A fitted model's guesses for known or invented materials.

When CuAlPtSc (Cmc2₁, #36) is calculated with ML-r²SCAN, the Fermi velocity v_F (rms) is 5.04 ×10⁵ m/s.
We ran ML-r²SCAN on a neutral O-site vacancy in Ti₄AgO₈ (I4/m, #87) and found that its total magnetic moment change ΔM upon vacancy formation is 0.012 μ_B.